formula & symmetry & method & largest thickness coupling k2 [%] \\
\hline
Cd$_2$MoO$_7$Te & P2$_1$ & ML-DFT-r2SCAN & 2.5 \\
Zn$_4$OSe$_2$S & I$\bar{4}$2m & ML-DFT-r2SCAN & 0.4 \\